Surrogate-model predictions

ML-predicted r²SCAN+rVV10 run on V8N(100)/ZnSnAs2(110) (remark: this method failed a lab check: work of separation) finished: work of separation = 3.17 J/m²
ML-predicted r²SCAN+rVV10 run on ScAl3(100)/CdGeAs2(100) (remark: this method failed a lab check: work of separation) finished: work of separation = 1.57 J/m²
ML-predicted r²SCAN+rVV10 run on Immm RbO(001) on I41/amd Mg2NF(001) finished: work of separation = 0.29 J/m²
ML-predicted r²SCAN+rVV10 run on BaMoO3(100)/Ir2Si(001) finished: work of separation = 2.07 J/m²